# Output of a DFT surrogate for real and hypothetical materials (not first-principles results)

crystal  space group  case  theory  remark  result
rhombohedral SrSn2As2(0001)/rhombohedral TeO3(11-20) stack  -  -  ML-r2SCAN+rVV10  this method failed a lab check  interface separation energy 2.20 J/m²
β-Al1.25In0.5Ga0.25O3/β-AlIn0.5Ga0.5O3 on β-Ga2O3(010)  -  -  an ML model of a dielectric-dependent hybrid + SOC  this method failed a lab check  valence band offset (β-Al1.25In0.5Ga0.25O3 relative to β-AlIn0.5Ga0.5O3) -0.09 eV
melt-quenched amorphous Al-Sc-Sn-O (cation ratio Al:Sc:Sn = 75:19:6)  -  -  ML-r2SCAN  a learned potential made the glass  form. energy -3.12 eV/atom
Sr2InMoO5N  Cmc21  (110) surface  ML-r2SCAN  -  surface energy per unit area 0.64 J/m²